Machine-learning estimates, not calculations

zircon-type HfSiO4, V_Si vacancy beside a Sc_Hf substitution by estimated HSE06 -> pair binding energy at total charge 0 0.78 eV
h-BN [P63/mmc], H at an interstitial site next to As substituting for N by ML-HSE06 -> neutral complex dissociation energy 1.44 eV
wurtzite AlN, complex of Ga in place of one N atom and a V_Al vacancy by ML-predicted HSE06 -> binding energy of the complex formed via Ga_N(0) + v_Al(-1) → Ga_N–v_Al(-1) 5.42 eV
α-quartz SiO2, 1NN complex of substitutional Ga on the Si site with a single Y atom replacing Si by ML-estimated HSE06 -> energy released by the reaction Ga_Si(0) + Y_Si(+1) → Ga_Si–Y_Si(+1) 1.43 eV
alpha-GaN, nearest-neighbour pair of Fe on the Ga sublattice and Re at a site normally held by Ga by ML-predicted HSE06 (remark: shallow levels aren't counted) -> 0/-1 thermodynamic level (from VBM) 2.91 eV
sapphire (Al2O3), nearest-neighbor pair of Ni at an Al site and Na substituting for Al by ML-predicted HSE06 -> energy gain upon Na_Al(-2) + Ni_Al(0) → Na_Al–Ni_Al(-2) 0.47 eV
bulk 2H-MoS2, C at a S site next to substitutional In on the Mo sublattice by ML-estimated HSE06 (remark: shallow levels aren't counted) -> thermodynamic charge transition level (-1/-2) from the valence band 0.58 eV
In0.5Ga0.5As, with In and Ga in alternate (001) planes (the real alloy is mostly random), Mn interstitial, q = 0 by ML-r2SCAN -> hopping barrier for long-range diffusion 0.34 eV
BAs [F-43m], vanadium migration by the interstitial mechanism, zinc-blende, charge -1 by ML-predicted HSE -> migration barrier 2.33 eV
diamond-cubic Ge, complex of substitutional Zn on the Ge site and a single Ge vacancy at nearest-neighbour separation by ML-estimated HSE06 -> binding energy (positive if they attract) (between neutral defects) 1.34 eV
β-Si3N4 [P63/m], Sn on Si's site next to interstitial C by ML-predicted HSE06 -> pair binding energy (Sn_Si(0) + C_i(-2) → Sn_Si–C_i(-2)) 0.82 eV
monoclinic ZrO2, Cr(i) carrying total charge +1 by surrogate r2SCAN -> energy barrier for diffusion (excluding formation) 2.63 eV